Calculated results with some random noise added

approximate hybrid DFT (HSE06) run on monoclinic hafnium dioxide (space group P2_1/c), Mg at the Hf position adjacent to W at the Hf position finished: transition level below conduction band (-1/-2) = 1.64 eV
approximate hybrid DFT (HSE06) run on Si (silicon), Zn at a substitutional site adjacent to a F interstitial finished: transition level below conduction band (0/-1) = 0.64 eV